{"compound": "WPt4", "space_group": "I4/m", "method": "ML-r2SCAN meta-GGA", "mean atomic volume [Å^3/atom]": 15}
{"compound": "InSiTe3", "space_group": "C2/m", "system": "Cl incorporated on the Te sublattice, growth conditions most conducive to defect formation", "method": "ML-r2SCAN+rVV10 with HSE06 band edges", "remark": "further charges may be stable", "formation energy at the VBM for charge state 0 [eV]": 0.8}
{"compound": "NaTbZnGa3H15", "space_group": "Pm", "method": "ML-r2SCAN meta-GGA", "ΔE(VB1–VB2) [eV]": 0.08}
{"compound": "K6Te3H8I4Br6", "space_group": "Pm", "method": "ML-r2SCAN+rVV10 shifted to the HSE06 gap", "refractive index along the c axis at 589 nm": 2.0}
{"compound": "Fm-3m Ag(111)/P-3m1 MgBe2N2(0001) stack", "method": "ML-r2SCAN+rVV10", "interface dipole [eV]": 1.1}
{"compound": "Mg2GaAsO6", "space_group": "R3", "method": "ML-r2SCAN meta-GGA", "Eb (hole polaron) [meV]": 407}
{"compound": "Ge0.875Sn0.125/Si0.34375Ge0.65625 on GaAs(001)", "method": "ML-HSE06 + SOC", "estimated Eg(Ge0.875Sn0.125) [eV]": 0.32}
{"compound": "Hf10AlBi6Te2S8", "space_group": "P-6", "method": "ML-r2SCAN meta-GGA", "Im ε_inter at ħω = 0.75 eV": 18}